Estimated by a model fitted to DFT

| Formula | Space group | System | Method | Result |
|---|---|---|---|---|
| Ge | - | Cu–Si complex (Cu_{i}–Si_{Ge}) | ML-hybrid DFT (HSE06) | binding energy of the complex (Si_{Ge}⁰ + Cu_{i}⁺ ⇌ (Si_{Ge}–Cu_{i})⁺, positive if bound) 0.04 eV |
| zinc-blende ZnS | F-43m, No. 216 | vacancy–Ge complex (V_{Zn}–Ge_{Zn}) | ML-estimated hybrid DFT (HSE06) | binding energy of the complex (Fermi energy at the conduction band edge, positive if bound) 0.28 eV |
| zinc-blende SiGe | - | Fe–Cu complex (Fe_{i}–Cu_{i}), ordered alloy | ML-predicted hybrid DFT (HSE06) | binding energy of the complex (neutral defects, positive if bound) 0.47 eV |
| antiferrodistortive SrTiO3 | - | vacancy–C complex (V_{Ti}–C_{Ti}) | ML-hybrid DFT (HSE06) | binding energy of the complex (C_{Ti}⁰ + V_{Ti}⁰ ⇌ (C_{Ti}–V_{Ti})⁰, positive if bound) 0.56 eV |
| CuAu-I ordered InGaAs2 | P-4m2 | Cu on Ga's site next to a vacancy of As, an ordered alloy | ML-hybrid DFT (HSE06) | binding energy of the complex (Cu_{Ga}²⁻ + V_{As}⁺ ⇌ (Cu_{Ga}–V_{As})⁻, positive if bound) 1.07 eV |
| α-Al2O3 | - | Li–Ga complex (Li_{Al}–Ga_{Al}) | ML-hybrid DFT (HSE06) | binding energy of the complex (Ga_{Al}⁰ + Li_{Al}⁺ ⇌ (Ga_{Al}–Li_{Al})⁺, positive if bound) 0.05 eV |
| indium phosphide (InP) | - | W–C complex (W_{In}–C_{In}) | ML-estimated hybrid DFT (HSE06) | binding energy of the complex (C_{In}⁺ + W_{In}⁺ ⇌ (C_{In}–W_{In})²⁺, positive if bound) 0.3 eV |
| hexagonal La2O3 | - | Hf–C complex (Hf_{La}–C_{O}) | ML-predicted hybrid DFT (HSE06) | binding energy of the complex (C_{O}²⁻ + Hf_{La}⁻ ⇌ (C_{O}–Hf_{La})³⁻, positive if bound) 0.38 eV |
| aluminum nitride (AlN) | - | Sn–Fe complex (Sn_{Al}–Fe_{Al}) | surrogate hybrid DFT (HSE06) | binding energy of the complex (Fe_{Al}⁻ + Sn_{Al}⁺ ⇌ (Fe_{Al}–Sn_{Al})⁰, positive if bound) 0.65 eV |
| InGaZnO4 | P2/m | Ag on In's site next to Sn on Ga's site, an ordered alloy | ML-estimated hybrid DFT (HSE06) | binding energy of the complex (Fermi energy at mid-gap, positive if bound) 0.68 eV |
| 4H-SiC | - | Cu–vacancy complex (Cu_{i}–V_{Si}) | ML-estimated hybrid DFT (HSE06) | binding energy of the complex (V_{Si}²⁻ + Cu_{i}⁻ ⇌ (V_{Si}–Cu_{i})³⁻, positive if bound) 4.1 eV |
| low quartz (SiO2) | - | Zr–Se complex (Zr_{Si}–Se_{O}) | ML-estimated hybrid DFT (HSE06) | binding energy of the complex (Fermi energy at mid-gap, positive if bound) 0.14 eV |
| hafnon (HfSiO4) | - | Sn–Cl complex (Sn_{Hf}–Cl_{O}) | estimated hybrid DFT (HSE06) | binding energy of the complex (neutral defects, positive if bound) 1.84 eV |
| monoclinic ZrO2 | P2_1/c, No. 14 | Ni–Al complex (Ni_{Zr}–Al_{Zr}) | ML-hybrid DFT (HSE06) | binding energy of the complex (Al_{Zr}⁻ + Ni_{Zr}³⁻ ⇌ (Al_{Zr}–Ni_{Zr})⁴⁻, positive if bound) -0.07 eV |
| polar orthorhombic HfO2 | Pca2_1, No. 29 | O–Li complex (O_{i}–Li_{i}) | ML-estimated hybrid DFT (HSE06) | binding energy of the complex (Li_{i}⁺ + O_{i}⁺ ⇌ (Li_{i}–O_{i})²⁺, positive if bound) -0.02 eV |
| rutile TiO2 | - | Fe–O complex (Fe_{i}–O_{Ti}) | surrogate hybrid DFT (HSE06) | binding energy of the complex (O_{Ti}²⁻ + Fe_{i}⁰ ⇌ (O_{Ti}–Fe_{i})²⁻, positive if bound) 1.69 eV |